Estimates for ideal, clean interfaces

Q: What does estimated r2SCAN+rVV10 give for the cubic LaCd(110)/monoclinic MoTe2(001) interface?
A: The work of separation is 1.33 J/m².

Q: What does estimated r2SCAN+rVV10 give for the cubic Ni(111)/trigonal CaI2(0001) interface (remark: this method failed a lab check: work of separation)?
A: The work of separation is 0.42 J/m².

Task: estimate the estimated r2SCAN+rVV10 result for TiAl(101)/Al-terminated 211 MAX-structured Ti2AlC(0001) (remark: this method has passed no lab check, and failed one on pairs that react).
Answer: work of separation 3.08 J/m²

Task: estimate the estimated r2SCAN+rVV10 result for the monoclinic TaAs2(20-1)/hexagonal PtSn(10-10) interface.
Answer: work of separation 1.48 J/m²

Q: What does estimated r2SCAN+rVV10 give for Fm-3m LiF(100) on Aem2 Bi2TeO5(100)?
A: The work of separation is 0.36 J/m².

Task: estimate the estimated r2SCAN+rVV10 result for P-62m CaAgP(10-10) on P42/mmc PtS(100).
Answer: work of separation 2.12 J/m²

Task: estimate the estimated r2SCAN+rVV10 result for the tetragonal HfSiS(001)/cubic Co2FeAl(111) interface.
Answer: work of separation 1.8 J/m²

Q: What does estimated r2SCAN+rVV10 give for the monoclinic SrNb2O6(101)/orthorhombic SrZnO2(100) interface?
A: The work of separation is 0.91 J/m².

Task: estimate the estimated r2SCAN+rVV10 result for the cubic NdHg(111)/tetragonal RuO2(110) interface.
Answer: work of separation 4.01 J/m²

Q: What does estimated r2SCAN+rVV10 give for Pt(111) on B-ended Ta2B(001) (CuAl2 structure) (remark: this method has passed no lab check, and failed one on pairs that react)?
A: The work of separation is 4.8 J/m².

Task: estimate the estimated r2SCAN+rVV10 result for the cubic Ir(100)/cubic V(100) interface.
Answer: work of separation 6.4 J/m²

Q: What does estimated r2SCAN+rVV10 give for P6422 TaSi2(10-11) on R-3m RbErS2(0001) (remark: this method failed a lab check: work of separation)?
A: The work of separation is 0.38 J/m².

Q: What does estimated r2SCAN+rVV10 give for the cubic HoTe(100)/tetragonal FePt(001) interface?
A: The work of separation is 2.46 J/m².

Q: What does estimated r2SCAN+rVV10 give for Fm-3m Co2MnSi(111) on Pmmn RuB2(100)?
A: The work of separation is 3.99 J/m².

Task: estimate the estimated r2SCAN+rVV10 result for the cubic LiGa(110)/cubic CoSi2(110) interface.
Answer: work of separation 2.16 J/m²

Task: estimate the estimated r2SCAN+rVV10 result for the cubic TiRu(110)/trigonal Ta2N(10-10) interface.
Answer: work of separation 4.28 J/m²

Task: estimate the estimated r2SCAN+rVV10 result for I4/mmm Dy2O2Te(102) on I4/mmm BaO2(001).
Answer: work of separation 0.81 J/m²

Q: What does estimated r2SCAN+rVV10 give for R-3m Pt2Te3(0001) on P63/mmc ZrNi3(0001)?
A: The work of separation is 1.86 J/m².

Q: What does estimated r2SCAN+rVV10 give for the cubic Tl2PtCl6(110)/tetragonal BaHI(001) interface?
A: The work of separation is 0.27 J/m².

Q: What does estimated r2SCAN+rVV10 give for the cubic HfMo2(110)/cubic Na(110) interface?
A: The work of separation is 1.41 J/m².

Q: What does estimated r2SCAN+rVV10 give for NiAl(110)/ZrO2(110) (polar orthorhombic hafnia type) (remark: this method failed a lab check: a work of adhesion's change between two substrates)?
A: The work of separation is 1.65 J/m².

Task: estimate the estimated r2SCAN+rVV10 result for P42/mnm TiO2(100) on C2/c SnNb2O6(001).
Answer: work of separation 0.6 J/m²

Q: What does estimated r2SCAN+rVV10 give for the cubic La(111)/orthorhombic PdSi(011) interface?
A: The work of separation is 2.9 J/m².

Q: What does estimated r2SCAN+rVV10 give for the hexagonal Li3N(10-10)/cubic CuCl(110) interface?
A: The work of separation is 0.45 J/m².